These calculated values have been blurred a little, so none is exact

When substitutional Li on the Al sublattice in wurtzite AlN (space group P63mc) is calculated with approximate HSE06, the -1/-2 ionization level above the VBM is 1.17 eV.
We ran approximate HSE06 on Mg substituting for Ge in quartz-type GeO2 (remark: the host may rearrange around Mg_Ge(0)) and found that its thermodynamic charge transition level (0/-1) from the valence band is 2.62 eV.
We ran approximate HSE06 on Li on Ga's site next to Zn on Ga's site in β-Ga2O3 (space group C2/m) and found that its pair binding energy (Li_Ga(0) + Zn_Ga(-1) → Li_Ga–Zn_Ga(-1)) is 0.16 eV.
We ran approximate HSE06 on Ta substituting for Hf in the first coordination shell of a single Al atom replacing Hf in ferroelectric orthorhombic HfO2 and found that its ε(+2/+1) referenced to the valence band edge is 0.28 eV.
We ran approximate HSE06 on Sn on In's site next to Zn on In's site in zinc-blende InP and found that its binding energy for all-neutral constituents is 1.44 eV.
We ran approximate HSE06 on the H interstitial and Si occupying one Hf site side by side in HfZrO4 (space group Pc) (an ordered alloy) and found that its neutral binding energy is 0.84 eV.
When Fe on Ga's site next to a vacancy of N in alpha-GaN is calculated with approximate HSE06, the thermodynamic charge transition level (0/-1) from the valence band is 2.84 eV.
When Cl on the C site in 4H-SiC is calculated with approximate HSE06, the transition level above valence band (+2/+1) is 1.94 eV.
We ran approximate HSE06 on substitutional C on the O site in the first coordination shell of Hf at a site normally held by In in cubic In2O3 and found that its binding energy (positive if they attract) (between neutral defects) is -0.25 eV.
When H(i)(-1) in Si2N2O (space group Cmc21) (orthorhombic) is calculated with approximate HSE06, the migration energy (along [0 1 0]) is 0.47 eV.
When Au in place of one Si atom next to interstitial O in Si-I is calculated with approximate HSE06, the thermodynamic charge transition level (0/-1) from the valence band is 0.24 eV.
When the +2 state of diffusing Hf interstitials in MgO (rock-salt, unpaired electrons: 2) is calculated with approximate r2SCAN (remark: If the spin changes on the way, to 0 unpaired electrons, the barrier in r2SCAN could be as low as 0.82 eV; If the spin changes on the way, to 0 unpaired electrons, the barrier in HSE06 could be as low as 0.78 eV), the diffusion barrier (in all three dimensions) is 1.77 eV.
When a Cl atom occupying an O site next to an O vacancy in α-Al2O3 is calculated with approximate HSE06, the transition level for +2/+1 relative to the VBM is 3.43 eV.
We ran approximate r2SCAN on interstitial Ga atoms, q = +1 in Cu2O (space group Pn-3m) (cuprite) and found that its migration barrier (in all three dimensions) is 0.52 eV.
We ran approximate HSE06 on a complex of substitutional F on the O sublattice and Li replacing a Zn atom in crystalline InGaZnO4, with Ga and Zn ordered in rows and found that its E(+1/0) − E_VBM is 0.48 eV.
When a complex of Y at a Zr site and Y replacing a Zr atom in zircon (ZrSiO4) is calculated with approximate HSE06, the binding energy (positive if they attract) (Y_Zr(-1) + Y_Zr(-1) → Y_Zr–Y_Zr(-2)) is -0.68 eV.
We ran approximate HSE06 on C on Si's site next to interstitial Cu in alpha-quartz SiO2 (space group P3221) (remark: C_Si–Cu_i(-2) can rearrange into a lower defect; the host may rearrange around C_Si–Cu_i(-2); some electrons of C_Si–Cu_i(-2) may be the host's own; C_Si–Cu_i can rearrange into a lower defect; the host may rearrange around Cu_i(-1)) and found that its binding energy (positive if they attract) (C_Si(0) + Cu_i(-1) + e⁻ → C_Si–Cu_i(-2)) is 2.06 eV.
We ran approximate HSE06 on the Si_Ga substitutional defect directly beside Si substituting for Ga in zinc-blende GaP and found that its binding energy evaluated at the conduction band's bottom is 0.37 eV.
We ran approximate HSE06 on an extra F atom between lattice sites and interstitial F on neighbouring sites in fluorite CaF2 and found that its binding energy (positive if they attract) (between neutral defects) is -0.08 eV.
We ran approximate HSE06 on Ge on C's site next to interstitial H in C (space group Fd-3m) and found that its equilibrium binding energy at the conduction band's bottom is -0.3 eV.
When Sb in interstitial configuration carrying total charge -1 in YF3 (orthorhombic) is calculated with approximate r2SCAN (remark: The r2SCAN search in 64 sites also met a path whose top is at only about 0.5 eV; The lowest form's or the saddle's largest moves, in the smaller cell and then in HSE06, add up to over 0.8 Å, so HSE06's value is less sure), the activation energy for migration (within the (0 1 0) plane) is 0.77 eV.
When Na at a site normally held by Sr directly beside Mg substituting for Ti in tetragonal SrTiO3 is calculated with approximate HSE06 (remark: sensitive to the host's soft mode; the perfect host can distort, which the reference lacks; the host may rearrange around Mg_Ti–Na_Sr(0); the host may rearrange around Mg_Ti(0)), the binding energy associated with Mg_Ti(0) + Na_Sr(-1) + h⁺ → Mg_Ti–Na_Sr(0) is 0.16 eV.
When a Be_Ga substitution next to a H interstitial in zinc-blende GaSb is calculated with approximate HSE06 (remark: at or just beyond a band edge in HSE06), the ε(0/-2) − E_V is 0.86 eV.
We ran approximate r2SCAN on Br(i) in the +1 charge state in rutile TiO2 and found that its migration enthalpy (in all three dimensions) is 1.06 eV.